## Na₂Pt₃S₄ (Fddd)
ML-r²SCAN shifted to the HSE06 gap results
birefringence at 589 nm: 0.232